Estimates only: a machine-learned model predicted what each named method would give, and no value below is a calculation or measurement. Some random noise has been added.

Method: estimated HSE06; property: binding energy (neutral pair relative to its separate neutral parts, positive if bound); structure: interstitial Fe and Ru at a site normally held by Si on neighbouring sites in silicon; value: 1.6 eV.
For Ta on the Si sublattice immediately neighbouring As occupying one Si site in SiGe, ordered as zinc blende (the real alloy is random), the pair binding strength (energy by which the neutral pair lies below its separate neutral constituents) expected from estimated HSE06 is 0.8 eV.
For reference, the estimated HSE06 neutral-pair binding energy for the Nb-on-Si substitution next to Ru occupying one Hf site in HfSiO4 is about 5.5 eV.
With exchange and correlation described by estimated HSE06, the pair binding energy (energy of the isolated neutral defects minus that of the neutral pair) for AlN with substitutional Sb on the N site sitting right next to Al at an interstitial site is about 0.0 eV.
With exchange and correlation described by estimated r2SCAN, the relaxed work of adhesion for an overlayer of Au(111) on TaSi2(11-21) (C40 structure) with 8.7 atoms of Cr per square nanometre at the buried interface (remark: not checked against measurements) is 2.87 J/m2.
In estimated HSE06, the pair binding strength (energy by which the neutral pair lies below its separate neutral constituents) associated with the nearest-neighbour pair of Br on the O sublattice and a single Ca atom replacing La in hexagonal La2O3 is 4.53 eV.
For the segregation energy (dopant energy at the best interface site minus that inside the semiconductor) of the Ga-on-Si substitution where amorphous Al0.6Si0.4O1.7 meets Si(001) (remark: an idealized interface; a learned potential made the glass), estimated r2SCAN yields about 0.2 eV.
For an interstitial S atom at the interface of CaGe (CrB type) on SiGe(001) (remark: an idealized interface), the segregation energy (dopant energy at the best interface site minus that inside the semiconductor) expected from estimated r2SCAN is -3.4 eV.
Within estimated r2SCAN, the segregation energy (best interface site versus semiconductor bulk, negative values favour pile-up) for Te on a host lattice site at the junction of HfB2 and Si(001) (remark: an idealized interface) comes to -2.28 eV.
The pair binding energy (energy of the isolated neutral defects minus that of the neutral pair) for a defect pair in SiGe, ordered as zinc blende (the real alloy is random) with the C_i defect next to Mg occupying one Si site, according to estimated HSE06, is 1.00 eV.
For Ta-ended Ta2B(001) (CuAl2 structure) covered first with a sheet density of 1.1e15 Mn atoms per cm² and then with Re(0001) (remark: this method has passed no lab check, and failed one on pairs that react), the estimated r2SCAN+rVV10 relaxed separation work is 5.1 J/m².
In the case of Al(111) bonded to CrB-type TaB(111) with F at 6.1 atoms per nm² in between (remark: this method has passed no lab check, and failed one on pairs that react), the interfacial work of separation from estimated r2SCAN+rVV10 is 2.20 J/m2.
